Formula; Space group; System; Method; Remark; Result
Fe(110)/SrSnO₃(001); -; -; ML-r2SCAN+rVV10; this method failed a lab check; work of interfacial separation per unit area 2.56 J/m²
BL Zr₂PTe₂; -; -; ML-r2SCAN+rVV10; this method failed a lab check; separation work 0.361 J/m²
Au(001)/BaSO₄(001); -; -; ML-r2SCAN+rVV10 with HSE06 band edges; -; electron injection barrier 4.77 eV
Re(0001)/Ti-terminated CaTiO₃(010); -; -; ML-r2SCAN+rVV10 with HSE06 band edges; -; electron injection barrier 0.46 eV
barium bromide; P-3m1; (0001) surface; ML-r2SCAN+rVV10; -; ionization potential (IP) 7.79 eV
R-3m SrSn2As2(0001) on P63/mmc Na3Sb(0001); -; -; ML-r2SCAN+rVV10 with HSE06 band edges; this method failed a lab check; electron injection barrier 0.37 eV
C13H11Cl2NO2S; P-1; O vacancy; ML-HSE06 hybrid DFT; further charges may be stable; ε(+/0) − Ev 0.20 eV
Sn(100)/AlF₃(01−12); -; -; ML-r2SCAN+rVV10 with HSE06 band edges; -; electron injection barrier 1.61 eV
Ge3SiO8; P3221; interstitial Fe; an ML model of the study of a defect (r2SCAN, against HSE06's band edges); further charges may be stable; defect formation energy for a midgap Fermi level, minimized over the allowed atomic chemical potentials 1.07 eV
cubic CdSe(100) on top of tetragonal MgSiAs₂(110); -; -; ML-r2SCAN+rVV10; this method failed a lab check; interface separation energy 0.78 J/m²
LaAl₀.₂₅Sc₀.₇₅O₃–Ba₀.₅Pb₀.₅TiO₃ heterointerface, strained to LaInO₃ (001); -; -; an ML model of a dielectric-dependent hybrid with spin–orbit coupling; this method failed a lab check; electron barrier from the first layer into the second layer -2.85 eV
amorphous Ge₆₄Te₃₁S₅; -; -; ML-r2SCAN with HSE06's shift; "a learned potential made the glass; this method failed a lab check"; estimated Eg (Tauc) 0.32 eV
Ag(111)/YB-terminated YB₂(11−21); -; -; ML-r2SCAN+rVV10; this method failed a lab check; work of interfacial separation per unit area 2.14 J/m²
orthorhombic Ru₅Si₃(110) on top of cubic BAs(110); -; -; ML-r2SCAN+rVV10; this method failed a lab check; interface separation energy 2.94 J/m²
Rb3Mg2Cl7; I4/mmm; (001) surface; ML-r2SCAN+U+rVV10; -; surface energy 0.17 J/m²
Cu5Ag6Mo3S12O4; P21/m; -; ML-r2SCAN+U; -; shear modulus 14.5 GPa